amorphous Fe85Zr12Si3 by ML-DFT-r2SCAN (remark: a learned potential made the glass) -> density 7.4 g/cm³
monoclinic Al2H14C16Se2O (#5) by ML-r²SCAN+rVV10 -> energy of formation -0.1 eV per atom